Estimated by a model fitted to DFT

1. Fd-3m HfW$_{2}$(111) on top of Pnma BaI$_{2}$(001): ML-estimated r2SCAN+rVV10 (remark: this method failed a lab check: work of separation) work per unit area to separate the interface into two free surfaces 1.15 J/m^2